# Properties predicted by machine learning for possibly hypothetical materials (not simulated directly)

[ML-HSE06+D3] CdSnAs2 (I-42d): estimated band gap = 0.3 eV
[ML-HSEsol] Ag₂CuPBi₄ (I4̄2m): estimated band gap = 0.0 eV